ML estimates for real and hypothetical materials:

Calculations on a vacancy on the Hg sublattice in HgIn4P4Te [R3m] (in the growth regime where the defect forms most readily) with ML-r2SCAN+rVV10 with HSE06 band edges (remark: further charges may be stable) yield a defect formation enthalpy with the Fermi energy at midgap of 1.34 eV.